Machine-learning estimates for real and hypothetical materials (not calculations)

crystal, symmetry, system, theory, remark, result
TlBa2Se2(BSe3), C2/m, -, ML-r²SCAN, -, formation energy -1.19 eV/atom
lithium monoboride, Cmcm, -, ML-r2SCAN+rVV10, -, incompressibility 59 GPa
amorphous Hf77Ta23 oxide, -, -, ML-r²SCAN, a learned potential made the glass, static dielectric constant 19.3
Fm-3m VN(100)/Pm-3m KTaO3(100) contact, -, -, ML-r2SCAN+rVV10 with HSE06 band edges, this method failed a lab check, n-type barrier height -0.09 eV
Pt2NiIn, P4/mmm, (111)-oriented surface, ML-r²SCAN, -, surface energy γ 1.39 J m⁻²
MgBi2F12, P-1, -, ML-HSE, -, clamped-ion dielectric permittivity ε(∞) 2.32
CaRhAs2, Pnma, (210) surface, ML-r2SCAN+rVV10, -, surface energy γ 0.97 J m⁻²
Zn2WO4, P-1, -, ML-r²SCAN, without LO-TO splitting, top zone-centre optical mode 860 cm⁻¹
rhenium, P6_3/mmc, dilute Mn dopant, ML-r²SCAN, -, solution energy relative to the elemental solute 0.22 eV
HfTl6Se3O11, P-3m1, -, ML-HSE, -, predicted bandgap energy 3.68 eV
Y3Mg3CuAgZn, P-6, -, ML-r²SCAN, -, predicted bandgap energy 0.00 eV
Fd-3m YRh2(110)/Pnma YScO3(001) contact, -, -, ML-r2SCAN+rVV10 with HSE06 band edges, this method failed a lab check, n-type barrier height 2.88 eV
Na2RuH2F8, C2/m, -, ML-r²SCAN, -, incompressibility 31.8 GPa
Immm LiC(011) covered by P4/nmm LaOBr(001), -, -, ML-r2SCAN+rVV10, this method failed a lab check, ideal work of separation 0.23 J m⁻²
zirconium tin carbide, P6_3/mmc, (10-10)-oriented surface, an ML model of the study of adsorption in HSE06+D4 (starting from r2SCAN's structures), -, HSE06-D4 adsorption energy of OH -1.52 eV
"Pb0.5Sr0.5SnO3/PbTi0.75Zr0.25O3, pseudomorphic on Ba0.5Sr0.5HfO3(001)", -, -, an ML model of a dielectric-dependent hybrid + SOC, this method failed a lab check, valence band offset E_v(Sr0.5Pb0.5SnO3) − E_v(PbZr0.25Ti0.75O3) -0.50 eV
Sr2BiTiO6, R-3, (11-20)-oriented surface, ML-r²SCAN, -, workfunction 4.94 eV
Zr2N2S, Immm, "(141)-oriented surface, from the bulk band edges", ML-HSE, -, valence band maximum below the vacuum level 5.64 eV
Ga7AlAs8, F-43m, O_As, ML-r2SCAN with HSE06 band edges, further charges may be stable, (0/+) charge transition level above the VBM 0.69 eV
BL BiS2, -, -, ML-r2SCAN+rVV10, this method failed a lab check, W_sep 0.374 J m⁻²
Zr4In4Fe4Ir3Rh, C2/m, -, ML-r²SCAN, -, formation energy -0.45 eV/atom
SnTe2F12, P-1, -, ML-HSE06+D3, -, formation energy -2.31 eV/atom
non-crystalline B0.67Lu0.33O1.327N0.115, -, -, ML-r2SCAN+rVV10, a learned potential made the glass, density 5.00 g/cm³
Rh8P2Au, C2/m, (100) surface, ML-r²SCAN, -, workfunction 4.87 eV
Sr4CaFe2, Ima2, -, ML-r²SCAN, -, bare plasma frequency ω_pl 1.48 eV
Fm-3m Ag(100)/F-43m Li2AgSb(100) contact, -, -, ML-r2SCAN+rVV10 with HSE06 band edges, this method failed a lab check, n-type barrier height 1.02 eV
AgZn2InTe4, I-42m, (101) surface, ML-r2SCAN+rVV10, -, surface energy γ 0.45 J m⁻²
ScSb2O4Cl, P4/mmm, -, ML-r²SCAN, -, static ε_r 32.2
Ca4Ga2IrPt, Pm, -, ML-r²SCAN, -, G 22.2 GPa
La8Al2Pd3Rh3, P3m1, -, ML-r²SCAN, -, predicted bandgap energy 0.00 eV
NbAsO4, P-3, -, ML-r2SCAN+U, -, incompressibility 25.3 GPa
Cs4CdAs14, P2_1/c, Ca_Cs, ML-r2SCAN with HSE06 band edges, further charges may be stable, (0/+) charge transition level above the VBM 1.53 eV